Formula & Space group & Theory & Elastic modulus (E) [GPa] \\
\hline
La6NiSb2 & P-62m & ML-r2SCAN+rVV10 & 61 \\
CdNiS2 & Pmc2_1 & ML-DFT (r2SCAN) & 55 \\